These calculated values have been blurred a little, so none is exact.

The approximate r²SCAN+rVV10 with HSE06 band edges prediction for the φBn of Cmcm BaPd(010) on R-3m BaSiF6(10-10) (remark: this method failed a lab check: a barrier's change between two metals on one substrate) is 1.63 eV.
The approximate r²SCAN with HSE06 band edges number for the φBn of the Al–diamond (001) interface (remark: this method failed its lab check) is 4.6 eV.
Note on the Co–GaN (0001̄) interface (remark: this method failed its lab check): φBn with approximate r²SCAN with HSE06 band edges is 1.28 eV.
In this work, the φBn for NbSn2 on Cd2SeTe(110) (remark: this method failed its lab check) at the approximate r²SCAN with HSE06 band edges level is about -0.27 eV.
Going by approximate r²SCAN with HSE06 band edges, the φBn for the Ag–SiGe (110) interface should be about 0.75 eV.
Q: What is the approximate r²SCAN with HSE06 band edges φBn for the PdCu₃–CdSe (0001̄) interface (remark: this method failed its lab check)? A: -0.2 eV.
